Estimates, from a fitted model

For each compound: ML-estimated Debye temperature [kelvin]; ML-estimated energy of formation [eV/at.]; ML-estimated volume per atom [Å³/atom]; ML-estimated highest phonon frequency [cm⁻¹]
SrSnGe: 235 -0.52 29 210
TbBi2: 156 -0.71 29 130
Zr₀.₉₅Hf₀.₀₅As₁.₅₈Se₀.₃₉: 351 -1.09 19.4 260
HoAl₀.₉₂Ga₀.₀₈In: 266 -0.54 23 300
Rb2Pd3S4: 165 -0.80 24 390
Cd₃Cu₂₀Sn₆: 285 -0.05 14.7 230
LaFePO₀.₈₈F₀.₁₂: 359 -2.14 16.8 520
LuCoGa3: 299 -0.52 16.5 280